Crystal; Space group; Functional; Imaginary dielectric function ε2 (interband only) at 5 eV
cubic IrSc2Ge; Fm-3m; ML-r2SCAN; 13
orthorhombic AlPd5Y3; Imma; ML-r2SCAN; 6.9
tetragonal HfScAs2; P4/mmm; ML-r2SCAN; 11
tetragonal Zn4CaBa3; P4/mmm; ML-r2SCAN; 3.5